Surrogate-model predictions

Calculations on Pmmn Cu3Al(100) on R-3m SnSb2Te4(0001) with estimated r2SCAN+rVV10 (remark: this method failed a lab check: work of separation) yield an ideal work of separation (W_sep) of 0.8 J/m^2.
With estimated r2SCAN+rVV10, we obtain for hexagonal AlB2(0001)/fluorite-type PrH2(111) an ideal work of separation (W_sep) of 2.4 J/m^2.
With estimated r2SCAN+rVV10, we obtain for α-ThSiO4(100)/orthorhombic CaSO4(001) an ideal work of separation (W_sep) of 0.7 J/m^2.
Calculations on hexagonal AuSn(10-10)/cubic GaAs(100) with estimated r2SCAN+rVV10 (remark: this method failed a lab check: work of separation) yield an ideal work of separation (W_sep) of 1.3 J/m^2.